Within ML-DFT-r2SCAN, monoclinic YMg2TaO6 (No. 7) (temperature: 300) is found to have a Tr(κL)/3 of the isotopically pure material at 300 K (BTE, r2SCAN functional) of 3.1 W/mK. Within ML-DFT-r2SCAN, monoclinic AcLaTm2In2N6 (No. 12) (temperature: 300 K) is found to have a lattice thermal conductivity κ_pure of isotopically pure material of 4 W/mK.